Neither calculated nor measured, every value below is a machine-learned model's estimate of what the named method would find. Some random noise has been added.

If you need the relaxed separation work for the Al₃Sc (111)-on-4H-type SiC (112̄0) interface carrying 4.7e14 Cr atoms per square centimetre (remark: not checked against measurements), ML-estimated DFT-r2SCAN gives 2.58 J/m2.
ML-estimated r2SCAN+rVV10 work of separation after relaxation for an interface holding B at 13.3 atoms per nm² between Au (111) and IrO₂ (110) (remark: this method has passed no lab check, and failed one on pairs that react): 2.1 J/m2.
[ML-estimated r2SCAN+rVV10] The impurity-modified work of separation for V (110) bonded to LiTaO₃ (101̄0) with O impurities at 1.3e15 cm⁻² in between (remark: this method failed a lab check: a work of adhesion's change between two substrates) is 0.69 J/m2.
ML-estimated DFT-r2SCAN puts the separation energy per unit area (after relaxation, impurity kept on the side that minimizes the energy) for the Fe (110)/Sc₂O₃ (110) boundary decorated with C at an areal density of 7.3 nm^-2 (remark: not checked against measurements) at 0.90 J/m2.
Result for Sb (0001)/corundum-type Al₂O₃ (0001) with F at 9.5 atoms per nm² between film and substrate (remark: not checked against measurements), ML-estimated DFT-r2SCAN level, relaxed separation energy per unit area: 0.9 J/m2.
